ML-r²SCAN predicts that Sr2AgO2F [R-3m] has a conduction-band density-of-states effective mass of 1.24 m₀.
ML-r2SCAN+rVV10 gives GaLaPo₂ [R3̄m] a conduction-band density-of-states effective mass of 1.46 m₀.
ML-r2SCAN+rVV10 predicts that ZnMgBi₂Te₅ [Cmc2₁] has a conduction-band density-of-states effective mass of 0.46 m₀.
ML-r2SCAN+rVV10 gives C₇H₈As₂O₄Mo [P1̄] a conduction-band density-of-states effective mass of 5.3 m₀.
ML-r2SCAN+U predicts that WFe₂Ba₄SeO₁₂ [C2] has a conduction-band density-of-states effective mass of 3.5 m₀.
ML-r2SCAN+U gives Ni₃Mg₂FeC₆O₁₈ [P1̄] a conduction-band density-of-states effective mass of 11.8 m₀.
ML-r²SCAN gives Ta₂Mg₅CaO₂N₆ [Imm2] a conduction-band density-of-states effective mass of 0.93 m₀.
ML-r²SCAN gives Fe₁₁AgO₁₇ [Cmcm] a conduction-band density-of-states effective mass of 6.1 m₀.
ML-r2SCAN+rVV10 predicts that rhenium triiodide (ReI₃) [R3̄m] has a conduction-band density-of-states effective mass of 10.5 m₀.
ML-r2SCAN+rVV10 predicts that Li₂CsCl₃ [Pbcn] has a conduction-band density-of-states effective mass of 0.44 m₀.
ML-r2SCAN+U predicts that NaBaFeO3 [Cmce] has a conduction-band density-of-states effective mass of 14.4 m₀.
ML-r2SCAN+rVV10 gives AsSbSe2S [R3m] a conduction-band density-of-states effective mass of 0.267 m₀.